Sr5Nb4O15 (10-11) surface (No. 164)
functional: ML-r2SCAN
IP: 5.67 eV

TcLa3O8 (No. 3)
functional: ML-HSE06
electronic contribution to the dielectric constant: 4.87

BaHfGe3O9 (P-6c2)
functional: ML-r2SCAN
static dielectric constant: 9.5

K2NaSi6N9 (10-10) surface (No. 176), from the bulk band edges
functional: ML-r2SCAN
IP: 4.38 eV

Ti3BN2 (0 1 0) surface (No. 63)
functional: ML-r2SCAN
surface energy γ: 1.47 J/m^2

C24H24MnN6O2S2 (No. 2)
functional: ML-HSE06
predicted electronic band gap: 3.00 eV

ScMnCo4Ag2 (No. 141)
functional: ML-r2SCAN
K_0: 124 GPa

LaPd3 on ZnS(001)
functional: ML-r2SCAN with HSE06 band edges
remark: this method failed a lab check
Φ_Bn: 0.97 eV